Calculated results with some random noise added

Task: estimate the approximate HSE06 result for substitutional W on the Hf site as a nearest neighbour of C at a site normally held by O in monoclinic HfO2 (remark: C_O–W_Hf(+5) has rearranged away from the named sites; the host may rearrange around C_O–W_Hf(+4); C_O–W_Hf can rearrange into a lower defect).
Answer: +5/+4 ionization level above the VBM 2.24 eV

Q: What does approximate HSE06 give for one Ta atom in place of a host Zr atom immediately neighbouring a vacant Zr site in monoclinic ZrO2 [P21/c] (remark: the host may rearrange around Ta_Zr–v_Zr(+1); the host may rearrange around Ta_Zr–v_Zr(0))?
A: The thermodynamic +1/0 level above the valence band is 2 eV.

Task: estimate the approximate HSE06 result for a complex of an empty O lattice site and C at a site normally held by O at nearest-neighbour separation in α-Al2O3 (remark: C_O–v_O(+4) may not be converged).
Answer: position of the +4/+2 level above the VBM 2.44 eV

Q: What does approximate hybrid DFT (HSE06) give for silicon-site aluminum neighboring silicon-site vanadium in 4H-CSi [P6$_{3}$mc]?
A: The transition level above valence band (0/-1) is 1.39 eV.